Machine-learning estimates, not calculations

CaMoO₄(112)/KLaO₂(0001) stack
functional: estimated r2SCAN+rVV10
ideal work of separation (W_sep): 0.37 J m⁻²

NaCl(001) with a Cd(0001) overlayer
functional: estimated r2SCAN+rVV10
remark: this method failed a lab check: a work of adhesion's change between two substrates
separation work: 0.29 J m⁻²

AgMg(110) on ReB2(10−10) (rhenium diboride structure)
functional: estimated r2SCAN+rVV10
remark: this method has passed no lab check, and failed one on pairs that react
separation work: 3.04 J m⁻²

NbO(100)/LiF(100) stack
functional: estimated r2SCAN+rVV10
remark: this method failed a lab check: work of separation
ideal work of separation (W_sep): 0.62 J m⁻²